Learned estimates of DFT results for materials that may not exist (not simulated directly)

SrBi3CuS6 [Pmc2_1]
functional: ML-DFT (r2SCAN)
VB1–VB2 splitting: 0.004 eV

Sr8Cr7AuF40 [P1]
functional: ML-r2SCANh
μ_0M: 0.119 T

AgInMo2O8 [C2/c]
functional: ML-hybrid DFT (HSE06)
mass per unit volume: 6.01 g/cm³

In3Fe5Bi2W5O30 [P-1]
functional: ML-r2SCAN+U
frequency of the strongest IR mode: 605 cm-1

Ba2ScO3F [P4/nmm]
functional: ML-r2SCAN + SOC
spin-splitting coefficient α_CB: 0.0000 eV Å

CoMgGa [Ama2]
functional: ML-DFT (r2SCAN)
C66: 58.3 GPa

Ga3SnOsO9 [C222_1]
functional: ML-DFT (r2SCAN)
energy of the next same-spin conduction band above the lowest conduction band: 0.06 eV

Pb3(P2O7)2 [P21/c]
functional: ML-r2SCAN + SOC
spin-splitting coefficient α_CB: 0.0000 eV Å